Machine-learning estimates, not calculations

Formula	Symmetry	System	Functional	Result
monoclinic HfO2	P21/c	Hf on O's site next to Nb on Hf's site	ML-predicted HSE06 hybrid DFT	complex binding energy (Hf_O[4+] + Nb_Hf[+] ⇌ (Hf_O–Nb_Hf)[5+], > 0 is attractive) -0.16 eV
3C-silicon carbide	-	complex of Si-site Bi and Si-site Ga	ML-HSE06 hybrid DFT	complex binding energy (E_F = E_v + E_g/2, > 0 is attractive) 0.43 eV